Estimated by a model fitted to DFT

With ML-r2SCAN+rVV10, we obtain for P-3m1 MgI2(0001) on I41/a BaWO4(101) a work of separation of 0.23 J/m².
With ML-r2SCAN+rVV10, we obtain for Fm3̄m zirconium carbide (100) with a Ccce AuSn₄(110) overlayer a work of separation of 1.71 J/m².